formula	space group	theory	result
Rb<sub>4</sub>AgAuBi<sub>2</sub>	P-4	ML-r²SCAN+rVV10	hole mass 2.5 m0
SiPb<sub>2</sub>O<sub>6</sub>	Cmcm	ML-r²SCAN, averaged at 300 K, over all directions	⟨m<sub>h</sub>*⟩ 2.2 m0
SnGe7S16	C2/m	ML-r²SCAN+rVV10	hole mass 1.3 m0
AgZnMg2O8	C2/m	ML-r²SCAN+U	hole mass 2.4 m0